Surrogate-model predictions

With ML-predicted HSE06, we obtain for Pt on Ge's site next to interstitial vanadium (V, which isn't a vacancy) in diamond-cubic Ge [Fd-3m] (remark: shallow levels aren't counted) a (0/−1) charge transition level above the VBM of 0.57 eV.